formula  space group  method  result
K3La(PO4)2  P2_1  ML-r2SCAN  εs 9.6
Ti2NiO  P4/mmm  ML-r2SCAN  E_f -1.46 eV atom⁻¹